Machine-learning estimates, not calculations

## HfO2 (space group Pca21), interstitial H next to interstitial Na
ML-predicted HSE06 hybrid DFT results
remark: shallow levels aren't counted
ε(+2/0) − E_v: 3.8 eV

## 4H-silicon carbide (space group No. 186), In_C-K_i
ML-estimated HSE06 hybrid DFT results
remark: shallow levels aren't counted
ε(+2/+1) − E_v: 0.57 eV